Crystal; Space group; System; Method; Remark; Result
Zn2CoIrO6; P21/c; -; ML-r²SCAN+U; -; modulus of rigidity (G) 77 GPa
WNi4/H-terminated diamond(111) contact; -; -; ML-r²SCAN with HSE06 band edges; this method failed a lab check; ΦBn 4.72 eV
Sc2Si2O7 (scandium disilicate); C2/m; -; ML-PBE0; -; clamped-ion dielectric permittivity ε(∞) 3.11
K3HfCl7(010); Cm; from the bulk band edges; ML-DFT-r2SCAN; -; ionisation energy 6.73 eV
I4/mmm Sr4As2O(001) on P42/mnm TiO2(100); -; -; ML-r²SCAN+rVV10; this method failed a lab check; work per unit area to separate the interface into two free surfaces 0.91 J m⁻²
CsHf2Br9; P2/c; -; ML-GW (G0W0 from r²SCAN); -; predicted Eg 5.49 eV
Ru (ruthenium); I41/amd; dilute-limit Zr incorporation; ML-DFT-r2SCAN; -; solution enthalpy referenced to the pure solute element -0.64 eV
SrSn5Br12; C2/m; -; ML-r²SCAN+rVV10; -; CBM effective mass 0.53 mₑ
monolayer BiOBr/Ca2N; -; -; ML-r²SCAN+rVV10 with HSE06 band edges; this method failed a lab check; ΦBn -0.67 eV
Hf3Ta/a-HfO2, with 4.5 interfacial O atoms per nm²; -; -; ML-DFT-r2SCAN; "a learned potential made the glass; this method failed a lab check"; WF_eff 3.55 eV
Nb3Sn on AlGaAs2(110); -; -; ML-r²SCAN with HSE06 band edges; this method failed a lab check; ΦBn 0.81 eV
Ti3RhIr2; Cmmm; -; ML-DFT-r2SCAN; -; formation energy from the elements -0.89 eV/atom
ZnSe0.875S0.125/Al0.8125In0.1875P heterojunction on a (001) GaP substrate; -; -; ML-HSE06 with spin–orbit coupling; this method failed a lab check; valence band offset ΔEv (positive if lower in In0.1875Al0.8125P) 0.00 eV
crystalline Hf3RuC4/a-Al2O3; -; -; ML-DFT-r2SCAN; "a learned potential made the glass; this method failed a lab check"; WF_eff 4.20 eV
La2V5Sb3; R3m; -; ML-r²SCAN+rVV10; -; modulus of rigidity (G) 38.7 GPa
AgRh2Ir3Sb4As2Se6; P-3; -; ML-r²SCAN+rVV10; -; bulk modulus K 131 GPa